Surrogate-model predictions

P63/mmc Zn(0001) on C2/c Ta6S(001) by ML-r²SCAN+rVV10 => work of interfacial separation 3.4 J/m2
Ag₂SO₄(011)/LaGaO₃(001) by ML-r²SCAN+rVV10 => work of interfacial separation 1.3 J/m2
Y₂C₃(100)/Au(100) by ML-r²SCAN+rVV10 => work of interfacial separation 2.5 J/m2
Cu₂ZnSnSe₄(100)/NaCl(100) by ML-r²SCAN+rVV10 => work of interfacial separation 0.2 J/m2